Approximate values from a learned model for real and hypothetical materials.

Formula, Symmetry, Method, Estimated E_g [eV]
ZnInScSnN4, Pc, ML-G0W0 with spin-orbit coupling, 2.17
C8H15Cl3N2O4, P21, ML-HSE06 hybrid DFT, 5.67
Y2Fe2Ge2BPd, "P4/mmm, #123", ML-HSE06 hybrid DFT, 0.00
Lu2O2S, P63/mmc, ML-DD-RSH-CAM with spin-orbit coupling, 4.60
CaO2, R-3, ML-DD-RSH-CAM with spin-orbit coupling, 7.98
Cs3AlAs2, P222, ML-HSE06 hybrid DFT, 1.24
LiAlSn2S4, "P-1, #2", ML-HSE06+D3, 1.78
SrZn7Ge8Sb16, "P-4, #81", ML-HSE06 hybrid DFT, 0.28
Ni3InTe2, "Ibam, #72", ML-HSE06 hybrid DFT, 0.00
K3CaSn2Cl9, "Ima2, #46", ML-HSE06 with spin-orbit coupling, 2.88
Y3BiO6, R-3, ML-HSE06 hybrid DFT, 3.83
K2Al4Sb3Te2Br, "Pmn2_1, #31", ML-HSE06 hybrid DFT, 1.82
CoInGaO4, "Imma, #74", ML-HSE06 hybrid DFT, 2.36
In10H6N4O5Zn, "P-1, #2", ML-HSE06 hybrid DFT, 1.38
ScAlGa4Sn2O11, "Cc, #9", ML-HSE06 hybrid DFT, 3.73
Ca2Ni4Si3, "Cmce, #64", ML-HSE06 hybrid DFT, 0.00